1. cubic AlSc<sub>3</sub>Zr<sub>4</sub>C<sub>3</sub>N [Pm-3m]: ML-r2SCAN heat of formation -0.95 eV atom⁻¹